Surrogate-model predictions

sapphire (Al$_{2}$O$_{3}$), chromium-copper pair (Cr$_{i}$–Cu$_{i}$)
functional: ML-predicted DFT-HSE06
binding energy (positive if bound) for Cr$_{i}^{•••}$ + Cu$_{i}^{•••}$ ⇌ (Cr$_{i}$–Cu$_{i}$)$^{••••••}$: -2.23 eV

garnet Y$_{3}$Al$_{5}$O$_{12}$ [Ia$\bar{3}$d], interstitial strontium (Sr$_{i}$) diffusion, +2 charge state
functional: ML-DFT-r2SCAN
migration barrier: 1.03 eV

HfZrO$_{4}$ [Pc], manganese-hydrogen pair (Mn$_{Hf}$–H$_{i}$), an ordered alloy
functional: ML-estimated DFT-HSE06
binding energy (positive if bound) for Mn$_{Hf}$′′ + H$_{i}$′ ⇌ (Mn$_{Hf}$–H$_{i}$)′′′: -0.04 eV

HfO2 [Pca21], Ca on Hf's site next to interstitial Li
functional: estimated DFT-HSE06
binding energy (positive if bound) for neutral pair from neutral constituents: 4.77 eV

4H-SiC [P6$_{3}$mc], interstitial nickel (Ni$_{i}$) diffusion, +2 charge state
functional: surrogate DFT-r2SCAN
migration barrier: 2.32 eV

rhombohedral perovskite LaAlO$_{3}$, nitrogen-selenium pair (N$_{O}$–Se$_{O}$)
functional: surrogate DFT-HSE06
remark: shallow levels aren't counted
ε(2+/1+) − E$_{v}$: 1.55 eV

zinc-blende GaAs [F-43m], Al on Ga's site next to P on As's site
functional: ML-estimated DFT-HSE06
binding energy (positive if bound) for Al$_{Ga}^{×}$ + P$_{As}^{×}$ ⇌ (Al$_{Ga}$–P$_{As}$)$^{×}$: 0.04 eV

zincblende ZnSe [F$\bar{4}$3m], carbon-vacancy pair (C$_{Se}$–Va$_{Se}$)
functional: estimated DFT-HSE06
binding energy (positive if bound) for neutral pair from neutral constituents: 2.8 eV

zincblende SiGe, phosphorus-zinc pair (P$_{Ge}$–Zn$_{Si}$), an ordered alloy
functional: estimated DFT-HSE06
binding energy (positive if bound) for neutral pair from neutral constituents: 1.89 eV

zincite (ZnO), yttrium-chromium pair (Y$_{Zn}$–Cr$_{i}$)
functional: estimated DFT-HSE06
binding energy (positive if bound) for neutral pair from neutral constituents: 0.2 eV

alpha-quartz SiO2 [P3221], P on O's site next to S on O's site
functional: estimated DFT-HSE06
remark: shallow levels aren't counted
E$_{c}$ − ε(1+/0): 4.11 eV

diamond-cubic Si [Fd$\bar{3}$m], interstitial boron (B$_{i}$) diffusion, neutral
functional: ML-DFT-r2SCAN
migration barrier: 0.78 eV

α-GaN, niobium-sodium pair (Nb$_{Ga}$–Na$_{i}$)
functional: ML-DFT-HSE06
binding energy (positive if bound) for Fermi level at the conduction band minimum: 0.27 eV

HfSiO4 [I41/amd], F on O's site next to Lu on Si's site
functional: surrogate DFT-HSE06
binding energy (positive if bound) for F$_{O}^{•}$ + Lu$_{Si}$′ ⇌ (F$_{O}$–Lu$_{Si}$)$^{×}$: 1.25 eV

diamond (C), sodium-oxygen pair (Na$_{C}$–O$_{C}$)
functional: ML-estimated DFT-HSE06
remark: shallow levels aren't counted
E$_{c}$ − ε(1−/2−): 1.9 eV

anatase TiO2 [I41/amd], interstitial Fe next to interstitial vanadium (V, which isn't a vacancy)
functional: ML-DFT-HSE06
binding energy (positive if bound) for Fe$_{i}^{•}$ + vanadium$_{i}^{•••}$ ⇌ (Fe$_{i}$–vanadium$_{i}$)$^{••••}$: -0.23 eV